## Cu2ZnGeO4 [I-42m, #121], neutral O vacancy (V_O), O-rich
ML-r2SCAN meta-GGA results
defect formation energy: 3.07 eV

## NaZrZn [Cmcm, #63], neutral Zn vacancy (V_Zn), Zn-rich
ML-r2SCAN meta-GGA results
defect formation energy: 1.26 eV